Surrogate-model predictions

Formula & Method & Remark & Work of separation [J m-2] \\
\hline
Pm-3m CoGa(110) on Cmcm Zr3AlN(010) & ML-estimated r²SCAN+rVV10 & - & 3.84 \\
Ir (001) on top of C-terminated WC (0001) (tungsten carbide type) & ML-estimated r²SCAN+rVV10 & this method has passed no lab check, and failed one on pairs that react & 6.07 \\
C (110) (Fd-3m) grown on BaS (100) (Fm-3m) & ML-estimated r²SCAN+rVV10 & - & 0.79 \\
NdMg2 (111) (Fd-3m) grown on MoTe2 (0001) (P6_3/mmc) & ML-estimated r²SCAN+rVV10 & this method failed a lab check: work of separation & 1.27 \\
MnTiO3 (01-12) (R-3) grown on Bi2SiO5 (100) (Cmc2_1) & ML-estimated r²SCAN+rVV10 & - & 1.9 \\
Hf3AlN (021) (Cmcm) grown on NaScO2 (0001) (R-3m) & ML-estimated r²SCAN+rVV10 & this method failed a lab check: work of separation & 0.7 \\
Pm-3n Cr3Si(111) on I-42d AgGaTe2(103) & ML-estimated r²SCAN+rVV10 & this method failed a lab check: work of separation & 2.5 \\
LaZn5 (10-10) (P6/mmm) grown on Ag (100) (Fm-3m) & ML-estimated r²SCAN+rVV10 & - & 2.1 \\
I4/mmm MoSi2(001) on P4/mmm MnPt(110) & ML-estimated r²SCAN+rVV10 & - & 3.45 \\
CoAl (100) (Pm-3m) grown on ZnS (110) (F-43m) & ML-estimated r²SCAN+rVV10 & this method failed a lab check: work of separation & 2.78 \\
PaN (100) (Fm-3m) grown on YNi2 (100) (Fd-3m) & ML-estimated r²SCAN+rVV10 & - & 3.05 \\
Nb4O5 (100) (P4_2/nmc) grown on HfN (100) (Fm-3m) & ML-estimated r²SCAN+rVV10 & - & 3.33 \\
Ba2ZrO4 (001) (I4/mmm) grown on BaZnO2 (01-12) (P3_121) & ML-estimated r²SCAN+rVV10 & - & 0.76 \\
LaNi2 (111) (Fd-3m) grown on KErS2 (10-14) (R-3m) & ML-estimated r²SCAN+rVV10 & this method failed a lab check: work of separation & 1.25 \\
Ta (100) (Im-3m) grown on Ag2SiO3 (001) (P2_12_12_1) & ML-estimated r²SCAN+rVV10 & this method failed a lab check: work of separation & 3.43 \\
YCu5 (10-10) (P6/mmm) grown on GaAs (100) (F-43m) & ML-estimated r²SCAN+rVV10 & this method failed a lab check: work of separation & 2.25 \\